README: all listed values are machine-learned estimates of what the stated method would give and should not be cited as calculations or measurements. Some random noise has been added.

Our ML-estimated r²SCAN estimate of the relaxed work of separation (cost per unit area of detaching the film, with the impurity on the more favourable face) for an overlayer of RuAl (110) on Mg-terminated cubic perovskite-type KMgF$_{3}$ (001) with 7.4e14 S atoms per square centimetre at the buried interface (remark: not checked against measurements) is 0.1 J/m².
For the separation energy per unit area (after relaxation, impurity kept on the side that minimizes the energy) for the Cr (110)/Zr-terminated 211 MAX-type Zr$_{2}$SnC (0001) interface with S at a dose of 8.2e14 cm^-2 (remark: this method has passed no lab check, and failed one on pairs that react), the ML-estimated r2SCAN+rVV10 value is 2.51 J/m².
Note that the ML-estimated r2SCAN+rVV10 relaxed work of separation (cost per unit area of detaching the film, with the impurity on the more favourable face) for TiAl (101) bonded to ZrO2-terminated cubic perovskite-type BaZrO$_{3}$ (001) with Al impurities at 4.5e14 cm⁻² in between (remark: this method failed a lab check: a work of adhesion's change between two substrates) is about 0.99 J/m².
Q: What is the ML-estimated r²SCAN segregation energy (best interface site versus semiconductor bulk, negative values favour pile-up) for substitutional Mg in the interfacial region of ScRh/Si (001) (remark: an idealized interface)? A: -2.3 eV.
Property: work of separation; system: a layer of Pd (001) on a substrate of In$_{2}$O$_{3}$ (110) (bixbyite type) with 1.4e15 atoms/cm² of P sandwiched between them (remark: not checked against measurements); ML-estimated r²SCAN value: 1.05 J/m².
